Approximate values from a learned model for known or invented materials:

ML-r²SCAN predicts that HfNbC₂ (R3m) (remark: without LO-TO splitting) has a highest zone-center phonon frequency of 671 cm⁻¹.
ML-HSE06 + SOC predicts that the GaAs/Al₀.₉₃₇₅Ga₀.₀₆₂₅As₀.₆₂₅P₀.₃₇₅ heterojunction (substrate: ZnS₀.₀₆₂₅Se₀.₉₃₇₅(001)) (remark: this method failed a lab check) has a hole barrier from the first layer into the second of 0.70 eV.
ML-r²SCAN predicts that KNaScNbO₅ (P2₁2₁2) has a static dielectric constant of 15.5.
ML-r2SCAN+rVV10 predicts that the Ni₃S₂(101̄1)/GaAs(100) interface (remark: this method failed a lab check) has a work of separation of 1.20 J/m².
ML-r2SCAN+rVV10 gives monolayer GaSe on a Sb(0001) electrode a unrelaxed work of separation of 0.22 J/m².
ML-r2SCAN+rVV10 on a learned potential's paths predicts that Pb diffusion via vacancies in PbO (lead(II) oxide) (P4/nmm) (ion charge: 2, path: the easiest) has a migration barrier of 1.07 eV.
ML-r²SCAN gives Ho₂MnGe₆ (C2/m) a shear modulus of 51 GPa.
ML-HSE06 + SOC predicts that the In₀.₃₁₂₅Ga₀.₆₈₇₅As₀.₅₆₂₅Sb₀.₄₃₇₅/AlP₀.₆₈₇₅As₀.₃₁₂₅ heterojunction (substrate: AlP(001)) (remark: this method failed a lab check) has an electron barrier from the first layer into the second of -0.04 eV.
ML-r2SCAN with HSE06's shift predicts that amorphous tellurium barium oxide (Te₀.₈₈Ba₀.₁₂O₁.₈₈) (remark: a learned potential made the glass; this method failed a lab check) has a predicted Tauc gap of 3.59 eV.
ML-r²SCAN predicts that Ba₂Ra₄La₃Ta₃O₁₈ (I4/m) has a predicted band gap of 3.99 eV.
ML-r2SCAN+rVV10 with HSE06 band edges predicts that monolayer ZrSe2 on TiTe2 (remark: this method failed a lab check) has an electron barrier of 0.26 eV.
ML-r2SCAN+rVV10 predicts that Sr₄InPSe₄ (Pmc2₁) has a predicted band gap of 1.21 eV.
ML-r²SCAN predicts that the InGaP₂(110)–CrB interface has an interface energy of 1.91 J/m².
ML-r²SCAN predicts that Ca₅LaS₆ (P6̄2m) has a predicted band gap of 0.00 eV.
ML-r²SCAN gives a (0 0 1)-oriented Al₃In₃Ga₆Sn₂O₂₁ surface (Pmma) a surface energy of 0.74 J/m².
ML-r2SCAN+rVV10 predicts that Mg₄Pt₄Zn₃Ga (P4̄3m) has a bulk modulus of 117 GPa.